Estimates, from a fitted model

For each compound: ML-estimated lattice thermal conductivity [W/(m K)]; ML-estimated linear thermal expansion coefficient [10⁻⁶/K]; ML-estimated volume per atom [Å³]; ML-estimated heat of formation [eV/atom]
Mg₂SrAs₂ [P3̄m1] 5.7, 13.8, 25.0, -1.08
La₀.₅₃₄Sr₀.₃₅₆Fe₄Sb₁₂.₀₂ 1.41, 13.5, 22.6, -0.21
AlSc₉GeSeS₆ 6.2, 12.9, 18.49, -1.81
GeB3SbTe7 1.29, 14.8, 27.3, -0.04
Zn₂Ir₀.₀₁Pt₀.₉₉ 3.37, 13.2, 15.68, -0.46
Bi₂Se₀.₇₅Te₂.₂₅ 1.15, 15.0, 32.6, -0.19
MgZrCr₂Sb₂ 3.69, 14.7, 19.43, -0.40
AlBa₃Sb₃ 0.86, 15.2, 38.1, -1.05